# Learned estimates of DFT results for possibly hypothetical materials

Compound & Space group & System & Method & Remark & Result \\
\hline
P63/mmc Ta4AlC3(0001) on R-3m RbNdSe2(10-14), fit 2 & - & - & ML-r2SCAN+rVV10 with HSE06 band edges & this method failed a lab check; 4f levels left out & Schottky barrier height for electrons 0.25 eV \\
a-Ge10Si8As19Te58Se5 (at.%) & - & - & an ML model of a learned potential & - & ρ 4.97 g/cm3 \\
Cd6Zn3K6I22 & P21 & - & ML-r2SCAN+rVV10 & - & hole effective mass mp* 3.5 m_0 \\
YZr2Sb & P42/mmc & - & ML-r²SCAN & - & bulk modulus K 85 GPa \\
VAgO3 & C2/c & - & ML-r²SCAN & - & optical permittivity ε_opt 4.79 \\
I-42d MgGeP2(001) on Fm-3m CeO2(110) & - & - & ML-r2SCAN+rVV10 with HSE06 band edges & - & valence band offset of MgGeP2 with respect to CeO2 2.24 eV \\
bilayer NbO2Br & - & - & ML-r2SCAN+rVV10 & this method failed a lab check & W_sep 0.251 J m⁻² \\
Ga(010)–Ta3N5(110) interface & - & - & ML-r2SCAN+rVV10 & this method failed a lab check & ideal work of separation 1.22 J m⁻² \\
Sc2WZr & Amm2 & - & ML-r²SCAN & - & ωp 2.83 eV \\
CeCaGeO5 & C2/c & neutral O vacancy, O-rich & ML-r²SCAN & - & formation energy 3.53 eV \\
solid solution of hydrogen in tungsten at a temperature of 700 K & - & - & ML-r²SCAN & - & segregation free energy at grain boundaries (ΔF_seg) -1.40 eV \\
CsSO3Cl & P21/c & O vacancy & ML-HSE & further charges may be stable & E(+/0) - E_VBM 1.24 eV \\
CuNi2Mg3 & Cmmm & - & ML-r²SCAN & - & G 41.6 GPa \\
MnCoNiAsRuO8 & Pc & - & ML-r2SCAN+U & - & enthalpy of formation -1.45 eV per atom \\
a-(GeO2)0.78(Y2O3)0.134(P2O5)0.085 & - & - & ML-r2SCAN with HSE06's shift & a learned potential made the glass; this method failed a lab check & predicted Tauc gap 5.03 eV \\
ZnTe/Al0.375Ga0.625As0.3125Sb0.6875 interface, pseudomorphic on Al0.25Ga0.75Sb(001) & - & - & ML-HSE06 + spin-orbit coupling & this method failed a lab check & valence band offset of ZnTe with respect to Al0.375Ga0.625As0.3125Sb0.6875 -0.50 eV \\
CaVCuSe4 & Imma & migration of the Cu interstitial, path: the easiest & ML-r2SCAN on a learned potential's paths & - & activation barrier for hopping 0.12 eV \\
LaY0.25Sc0.75O3/LaScO3 interface, pseudomorphic on LaInO3(001) & - & - & an ML model of a dielectric-dependent hybrid + spin-orbit coupling & this method failed a lab check & valence band offset of LaSc0.75Y0.25O3 with respect to LaScO3 -0.03 eV \\
orthorhombic Y3TaO7(100) grown on orthorhombic LaInO3(100) & - & - & ML-r2SCAN+rVV10 & this method failed a lab check & ideal work of separation 1.75 J m⁻² \\
amorphous Fe45Co34B21 alloy (at.%) & - & - & ML-r²SCAN & a learned potential made the glass & E_form 0.01 eV per atom \\
SnZn3 & P-1 & - & ML-r²SCAN & - & bulk modulus K 61 GPa \\
Bi12Ni5Al6Ca3O35 & P-1 & - & ML-r²SCAN & - & bulk modulus K 98 GPa \\
C8H11Bi5O4 & P-1 & - & ML-r2SCAN+rVV10 & - & me* 1.01 m_0 \\
Pb2O3 & R-3 & Cl-for-O substitution & ML-r2SCAN+rVV10 with HSE06 band edges & further charges may be stable & E(+/0) - E_VBM 1.81 eV \\
a-(GeO2)0.47(Al2O3)0.205(HfO2)0.169(TiO2)0.157 & - & - & ML-r2SCAN with HSE06's shift & a learned potential made the glass; this method failed a lab check & predicted Tauc gap 4.55 eV \\
Sc3InAs4O16 & P-4m2 & - & ML-r²SCAN & - & optical permittivity ε_opt 3.84 \\
1L-Bi2Te3 supported on TiN(100) & - & - & ML-r2SCAN+rVV10 with HSE06 band edges & this method failed a lab check & Schottky barrier height for electrons -0.89 eV \\
cubic ZrO2(111)/orthorhombic Ta3N5(001) interface & - & - & ML-r2SCAN+rVV10 with HSE06 band edges & - & valence band offset of ZrO2 with respect to Ta3N5 -1.82 eV \\
ZrMnSn & Pnma & - & ML-r²SCAN & - & G 53 GPa \\
Mo2Na2O7 & P-1 & N-for-O substitution & ML-r2SCAN with HSE06 band edges & further charges may be stable & E(0/−) - E_VBM 2.24 eV \\
C8H8Hf2N16 & P21/c & - & ML-HSE & - & predicted electronic band gap 3.56 eV \\
Ru3Zr2Hf & R3m & - & ML-r²SCAN & - & enthalpy of formation -0.70 eV per atom \\